Rough figures, taken from calculations and perturbed at random

crystal & symmetry & case & method & remark & result \\
\hline
α-gallium mononitride & - & Mg$_{Ga}$-P$_{N}$ & approximate hybrid DFT (HSE06) & Mg_Ga–P_N can rearrange into a lower defect & binding energy for Fermi energy at mid-gap (energy released on pairing) -0.17 eV \\
Si2N2O & Cmc21 & C on N's site next to P on Si's site & approximate hybrid DFT (HSE06) & - & binding energy for C$_{N}^{×}$ + P$_{Si}^{•}$ → (C$_{N}$–P$_{Si}$)$^{•}$ (energy released on pairing) 0.67 eV \\
baddeleyite-type hafnium(IV) oxide & - & Mg$_{Hf}$-V$_{O}$ & approximate hybrid DFT (HSE06) & - & binding energy for Mg$_{Hf}$′′ + V$_{O}^{•}$ → (Mg$_{Hf}$–V$_{O}$)′ (energy released on pairing) 0.87 eV \\
beta-Ga2O3 & C2/m & Cl on O's site next to Ti on Ga's site & approximate hybrid DFT (HSE06) & - & binding energy for Cl$_{O}^{•}$ + Ti$_{Ga}^{×}$ → (Cl$_{O}$–Ti$_{Ga}$)$^{•}$ (energy released on pairing) 0.28 eV \\